Output of a DFT surrogate for real and hypothetical materials:

ML-r²SCAN+rVV10 predicts that ZnSnGaInOx glass (Zn:Sn:Ga:In = 44:42:12:2) (remark: a learned potential made the glass) has a formation energy of -1.7 eV/atom.
ML-r²SCAN+rVV10 gives the Rh(111)/Ta-ended Ta2AlC(0001) interface (remark: this method failed a lab check) an ideal work of separation (W_sep) of 6.3 J/m^2.
ML-GW (G₀W₀@r²SCAN) gives trigonal SnBiSbO6 (P-31c) a predicted band-gap energy of 3.9 eV.
ML-r²SCAN+U predicts that Ni2CoMoO6 (Pna21) has a shear elastic modulus of 66 GPa.
ML-RPBE gives the (104) surface of Au4GaSb4 (P-4c2) an energy of adsorption of OH (GGA-RPBE) of 0.1 eV.
ML-r²SCAN+rVV10 gives tetragonal BiMg4Rb2Se3F7 (I4/m) an average electron effective mass of 0.8 m_e.
ML-r²SCAN+rVV10 with HSE06 band edges predicts that R-3m NaLuS2(10-11) on P42/nmc HfO2(001) has an Ev(NaLuS2) - Ev(HfO2) of 3.0 eV.
ML-r2SCAN gives monoclinic In4NiZr (Cm) a formation enthalpy of -0.3 eV/atom.
ML-r²SCAN+rVV10 gives SnSe monolayer contacted by Cu(110) a work of adhesion W_adh for rigid separation of 1.6 J/m^2.
ML-r²SCAN+rVV10 gives the TiN(001)/WO3(001) interface (remark: this method failed a lab check) an ideal work of separation (W_sep) of 1.3 J/m^2.
ML-r²SCAN+rVV10 predicts that NbGeOx glass (Nb:Ge = 56:44) (remark: a learned potential made the glass) has a density ρ of 3.9 g/cm³.
ML-r2SCAN predicts that SiO2/HfO2 (amorphous, oxide dipole layer with Lu/Zr = 50/50) (remark: a learned potential made the glass; this method failed a lab check; the HfO2 is largely crystalline) has a threshold voltage shift of -0.14 V.
an ML model of a learned potential gives Si-Al-Ti-O-N glass (cation ratio Si:Al:Ti = 84:11:5, N/(N+O) = 0.38) a density ρ of 2.7 g/cm³.
an ML model of a dielectric-dependent hybrid + spin-orbit coupling gives the junction between β-Ga1.75In0.25O3 and β-Al0.75In0.5Ga0.75O3, strained to β-Al1.25Ga0.75O3 (−201) (remark: this method failed a lab check) an Ec(β-Al0.75In0.5Ga0.75O3) - Ec(β-In0.25Ga1.75O3) of 0.2 eV.
ML-r²SCAN+rVV10 gives Pb and Sr on each other's sites in SrPbAs2 (I-42d) (charge: 0) a site-exchange energy for two neighboring atoms of 1.2 eV.
ML-r²SCAN+rVV10 with HSE06 band edges gives BiOCl monolayer contacted by TaC(100) (remark: this method failed a lab check) an n-SBH of -0.5 eV.
ML-r²SCAN+rVV10 with HSE06 band edges gives the cubic CaSe(100)/monoclinic La2SiO5(10-1) interface, lattice match 2 an Ev(CaSe) - Ev(La2SiO5) of 2.3 eV.
ML-r²SCAN with hybrid band edges predicts that an a-Si2P2O9 gate dielectric on 4H-SiC (remark: a learned potential made the glass; this method failed a lab check) has an electron barrier height of 4.2 eV.
ML-r2SCAN predicts that monoclinic Sn4La5Sr2Te15 (121) (Cm) has a surface formation energy of 0.3 J/m^2.
ML-r²SCAN and r²SCAN+rVV10 gives monoclinic ZrBa2Te2S2 (P21) an optical dielectric constant of 6.8.
ML-r2SCAN gives tetragonal InZnNb2 (P4/mmm) a bulk modulus B0 of 140 GPa.
ML-r²SCAN+rVV10 with HSE06 band edges predicts that the HfO2(110) (Pca21)/trigonal Mg4Nb2O9(0001) interface has an Ev(HfO2) - Ev(Mg4Nb2O9) of 0.5 eV.
ML-r²SCAN+rVV10 predicts that amorphous Y41Co36Si23 oxide (remark: a learned potential made the glass) has a Young modulus of 97 GPa.
ML-r²SCAN+D4 gives orthorhombic CdTb2S4 (Pnma) (temperature: 300) an isotopically pure average lattice thermal conductivity at 300 K (r2SCAN, BTE) of 2.9 W/(m·K).